Estimates, from a fitted model

Columns: ML-estimated electron affinity E_A [eV]; ML-estimated formation enthalpy [eV/at.]; ML-estimated modulus of rigidity [GPa]
Ba<sub>2</sub>H<sub>13</sub>P<sub>3</sub>: 2.18 -0.29 13.7
K2BaGeSe4: 2.99 -1.36 12.1
Cs3N: 1.10 -0.11 3.83
EuAg<sub>2</sub>SnS<sub>4</sub>: 4.55 -0.89 16.7
CsPd: 1.46 -0.08 7.0
Na<sub>4</sub>MgC<sub>6</sub>S<sub>6</sub>P<sub>6</sub>: 2.98 -0.25 9.5
potassium auride: 2.02 -0.26 9.6
SmSe3Rh: 4.68 -1.26 41.8